## Ca2La2Ag2S3O3 in P21/m
ML-r²SCAN results
elastic shear modulus: 32.7 GPa

## Al8CaPd4 (001) surface in #139
ML-r²SCAN results
work function: 3.80 eV

## a-Mg0.9Hf0.1O1.1 on top of 4H-SiC
ML-r2SCAN with hybrid band edges results
remark: a learned potential made the glass; this method failed a lab check
conduction band offset (Mg0.9Hf0.1O1.1 minus 4H-SiC): -0.03 eV

## amorphous Ga10Si3S87
an ML model of a learned potential results
density: 2.17 g/cc

## Os2RhSi2Sr9 in #99
ML-r²SCAN results
estimated bandgap energy: 0.00 eV

## CaGe2Th in #63
ML-r²SCAN results
bulk modulus B_0: 68 GPa

## Ta in #194, copper dissolved at low concentration
ML-r²SCAN results
solution enthalpy referenced to the pure solute element: 0.57 eV

## GeMn12Sn2Zn9 in #164
ML-r²SCAN results
heat of formation: -0.07 eV atom⁻¹

## In in Co at 800 K
ML-r²SCAN results
free energy of solute segregation to grain boundaries: -0.67 eV

## a-Er0.6Nd0.4O1.29N0.14 on top of 4H-SiC
ML-r2SCAN with hybrid band edges results
remark: a learned potential made the glass; this method failed a lab check; 4f levels left out
conduction band offset (Er0.6Nd0.4O1.29N0.14 minus 4H-SiC): -0.06 eV

## LaS4Tl2Y in #12
ML-r²SCAN results
ε(0): 22.9

## nickel(111) deposited on SrVO3(110) (cubic perovskite structure)
ML-r2SCAN+rVV10 results
remark: this method failed a lab check
separation work: 1.45 J m-2

## amorphous Co39Hf36Y25 oxide
ML-r2SCAN+rVV10 results
remark: a learned potential made the glass
modulus of elasticity: 121 GPa

## In9Ni10Zn5 in #194
ML-r²SCAN results
intraband plasma frequency: 4.03 eV

## β-Al1.25In0.5Ga0.25O3–β-Al0.25In0.25Ga1.5O3 heterointerface (substrate: β-In0.25Ga1.75O3(010))
an ML model of a dielectric-dependent hybrid with spin–orbit coupling results
remark: this method failed a lab check
VBO (β-Al1.25In0.5Ga0.25O3 − β-Al0.25In0.25Ga1.5O3): -0.18 eV

## AlGaAs2(001) contacted by lutetium monosilicide
ML-r2SCAN with HSE06 band edges results
remark: this method failed a lab check
Schottky barrier height for electrons: 0.65 eV

## Fe8AlCu7 in Pm-3m, (110) surface
ML-r²SCAN results
surface formation energy: 2.05 J m-2

## Li2HgGeSe4 in I-42m, Au on Ge's site
ML-r2SCAN with HSE06 band edges results
remark: further charges may be stable
ε(0/+1) − E_v: 0.77 eV

## α-Pt2Si(100) with a tetragonal zirconium dihydride (112) overlayer, lattice match 2
ML-r2SCAN+rVV10 results
remark: this method failed a lab check
ideal work of separation (W_sep): 2.78 J m-2

## Hf7Zr(CN2)4N8 in P3m1
ML-r2SCANh results
estimated bandgap energy: 3.34 eV

## bilayer VPSe3
ML-r2SCAN+rVV10 results
remark: this method failed a lab check
work of adhesion (W_ad): 0.281 J m-2

## Cu2OS3Y2 in #4
ML-HSE06 results
ε(0): 15.3

## amorphous Nb40Ge33W27 oxide
ML-r2SCAN with HSE06's shift results
remark: a learned potential made the glass; this method failed a lab check
estimated E_Tauc: 4.23 eV

## Ga2Mg2Se5Si2Zn in #12
ML-r2SCAN+rVV10 results
remark: without LO-TO splitting
maximum zone-center phonon frequency (no LO-TO splitting): 438 cm⁻¹